Machine-learning estimates, not calculations

Interstitial C next to interstitial O in zinc-blende SiGe (an ordered alloy) was studied in ML-estimated HSE06, where its pair binding energy (C_i(0) + O_i(0) → C_i–O_i(0)) equals 1.13 eV.